Ca4CdO6 (R-3c); ML-r2SCAN+U shifted to the HSE06 gap; birefringence at 589 nm: 0.141
Cs9Cu17O16RaSr (Cmmm); ML-r2SCAN+U shifted to the HSE06 gap; birefringence at 589 nm: 0.073
Bi2O6Se (C2/c); ML-r2SCAN shifted to the HSE06 gap + SOC; birefringence at 589 nm: 0.100
MgO2Se (C2/c); ML-r2SCAN+U+rVV10 shifted to the HSE06 gap; birefringence at 589 nm: 0.49
C23H22FN3O3 (P1); ML-r2SCAN+rVV10 shifted to the HSE06 gap; birefringence at 589 nm: 0.30
Hf4N6Sr (Amm2); ML-r2SCAN shifted to the HSE06 gap; birefringence at 589 nm: 0.34
Al2Ba3P4 (Pnma); ML-r2SCAN+rVV10 shifted to the HSE06 gap; birefringence at 589 nm: 0.142
CuMg2Nb2O8 (P-1); ML-r2SCAN+U shifted to the HSE06 gap; birefringence at 589 nm: 0.145
Si3H14C3SN8O10 (P3m1); ML-r2SCAN+rVV10 shifted to the HSE06 gap; birefringence at 589 nm: 0.077
C12H6Cl2N4O5 (P-1); ML-r2SCAN+rVV10 shifted to the HSE06 gap; birefringence at 589 nm: 0.74
NdO4Pb (Pna2_1); ML-r2SCAN shifted to the HSE06 gap; birefringence at 589 nm: 0.225
Ba2CrN4Sr (Pmmn); ML-r2SCAN shifted to the HSE06 gap; birefringence at 589 nm: 0.159
InO3Tl (Pna2_1); ML-r2SCAN shifted to the HSE06 gap + SOC; birefringence at 589 nm: 0.090
Br14CCsZr6 (Cmce); ML-r2SCAN+rVV10 shifted to the HSE06 gap; birefringence at 589 nm: 0.225
CeF2O2 (C2/m); ML-r2SCAN+rVV10 shifted to the HSE06 gap; birefringence at 589 nm: 0.45
InLuO3 (Pnma); ML-r2SCAN shifted to the HSE06 gap; birefringence at 589 nm: 0.041